# A fitted model's guesses (not calculations)

According to ML-r2SCAN+rVV10 with HSE06 band edges, the Mg₃Sb₂(01-11)/rhombohedral CuAlO₂(01-12) heterojunction has a valence-band offset (film minus the substrate) of 2.3 eV.
According to ML-r2SCAN+rVV10 with HSE06 band edges, Fm-3m KBr(100) on P63/mmc MoS2(0001) has a valence-band offset (film minus the substrate) of -1.0 eV.
At the ML-r2SCAN+rVV10 with HSE06 band edges level, the rhombohedral LaAlO₃(01-12)/PdF₄(010) heterojunction shows a valence-band offset (film minus the substrate) of 1.1 eV.
At the ML-r2SCAN+rVV10 with HSE06 band edges level, Pbca ZnAs(010) on I-42d CuInSe2(110) shows a valence-band offset (film minus the substrate) of 0.4 eV.
According to ML-r2SCAN+rVV10 with HSE06 band edges, the cubic HfO₂(111)/HfS₂(0001) heterojunction has a valence-band offset (film minus the substrate) of -0.6 eV.
According to ML-r2SCAN+rVV10 with HSE06 band edges, the ZnGa₂O₄(111)/PbI₂(0001) [4H polytype] heterojunction has a valence-band offset (film minus the substrate) of 0.6 eV.
According to ML-r2SCAN+rVV10 with HSE06 band edges, the GeAsSe(001)/ZnSe(100) heterojunction has a valence-band offset (film minus the substrate) of -1.0 eV.
At the ML-r2SCAN+rVV10 with HSE06 band edges level, the Sc₂Se₃(001)/BaHCl(001) heterojunction shows a valence-band offset (film minus the substrate) of 1.5 eV.
According to ML-r2SCAN+rVV10 with HSE06 band edges, the KNdTe₂(10-11)/trigonal La₂O₃(0001) heterojunction (remark: 4f levels left out) has a valence-band offset (film minus the substrate) of 2.0 eV.
According to ML-r2SCAN+rVV10 with HSE06 band edges, the Ge₂ON₂(010)/LuN(100) heterojunction has a valence-band offset (film minus the substrate) of -2.0 eV.
At the ML-r2SCAN+rVV10 with HSE06 band edges level, Fm-3m NiO(100) on Pnma SrIn2O4(001) shows a valence-band offset (film minus the substrate) of 1.1 eV.
According to ML-r2SCAN+rVV10 with HSE06 band edges, R-3m Ba3As2O8(0001) on Fm-3m MgO(100) has a valence-band offset (film minus the substrate) of -1.1 eV.